Predictions of a model fitted to DFT for materials that may not exist (not simulated directly):

[ML-HSE06] Tl6Ni4Br7F7 in Pbam, no. 55: predicted band gap = 2.99 eV
[ML-GW (G0W0@r2SCAN)] YCo3Ge3SbS12 in P4_2/mnm, no. 136: predicted band gap = 0.97 eV
[ML-HSE06] BaNaSr4Tl4AgAu in Pmma, no. 51: predicted band gap = 0.00 eV
[ML-DD-r2SCANH with spin-orbit coupling] Mg9Zn2HgSe12 in P-1, no. 2: predicted band gap = 3.10 eV
[ML-HSE06] Y14Sc2InHg7 in R-3m, no. 166: predicted band gap = 0.00 eV
[ML-HSE06] LaYPa2Ge4O16 in C2/c, no. 15: predicted band gap = 5.18 eV
[ML-HSE06] Se12H15Cl2O4Si in P2_1, no. 4: predicted band gap = 1.78 eV
[ML-HSE06] LiTaOF4 in P4/n: predicted band gap = 7.06 eV
[ML-HSE06] Au2PdRuSn2 in I-42d, no. 122: predicted band gap = 0.00 eV
[ML-HSE06] C8H12Cl2Te in C2/c, no. 15: predicted band gap = 3.82 eV
[ML-HSE06] HgBe2O6·6H2O in P-1, no. 2: predicted band gap = 4.23 eV
[ML-HSE06] HgAlF5 in C2/c, no. 15: predicted band gap = 4.86 eV